# Output of a DFT surrogate

We ran ML-r²SCAN on VRe<sub>6</sub>N (C2/m, #12) and found that its shear modulus is 181 GPa.

When Cs<sub>2</sub>Be<sub>3</sub>AgBr<sub>6</sub>F<sub>3</sub> (P1, #1) is calculated with ML-r²SCAN, the shear modulus is 5 GPa.